- Mg2Be8C5(001) surface (I4/mmm, #139): ML-DFT (r2SCAN) ionization potential 2.31 eV